Crystal	Space group	Theory	Estimated band-gap energy [eV]
Ti$_3$Sb$_4$O$_{12}$	No. 220	ML-HSE06 hybrid DFT	4.68
KNa$_2$Pu$_9$Cl$_{24}$	No. 221	ML-HSE06 hybrid DFT	0.10
Ti3O4	Imm2	ML-HSE06 hybrid DFT	0.24
Cs$_8$CrP$_{14}$O$_4$	No. 5	ML-GW (G0W0 from HSE06)	2.26
Na$_2$MgF$_4$	No. 139	ML-GW (G0W0 from r2SCAN)	11.01
Na$_2$TiO$_3$	No. 15	ML-HSE06+D3	5.50
Ga$_2$SeO$_4$	No. 19	ML-HSE06 hybrid DFT	4.18
C$_{13}$SbN$_2$H$_{11}$Br$_2$	No. 8	ML-DD-RSH-CAM with spin-orbit coupling	3.76
Cs$_4$VTe$_4$	No. 114	ML-HSE06 hybrid DFT	1.56
CaK2GeS4	I222	ML-evGW0	4.87
C$_{15}$H$_{17}$P$_3$O	No. 2	ML-HSE06 hybrid DFT	4.31
Ra$_3$TiTa$_4$O$_{15}$	No. 7	ML-HSE06 hybrid DFT	3.95
YReNSeF$_2$	No. 166	ML-HSE06 hybrid DFT	1.64
ordered Hf$_3$As$_7$Se$_{4.5}$S$_{0.5}$	No. 1	ML-HSE06 hybrid DFT	0.40
Ga4SnSb2Se	I-42m	ML-QSGW	0.78
As$_2$TiSe$_2$	No. 160	ML-HSE06 hybrid DFT	0.00